At the ML-r2SCAN+rVV10 level, a-Hf0.6Al0.4O0.86N0.62 (remark: a learned potential made the glass) shows a density of 7.76 g/cm³.
At the ML-r2SCAN level, CaRuSi3 (I4mm) shows a resistivity ρ at 300 K of 34.2 micro-ohm cm.